LaPr4Ga [P-3m1] by ML-r2SCAN -> rigidity modulus 18 GPa
Ir84Nb16 glass by ML-r2SCAN (remark: a learned potential made the glass; the modulus is about 15% above a fully relaxed glass's) -> E-modulus 190 GPa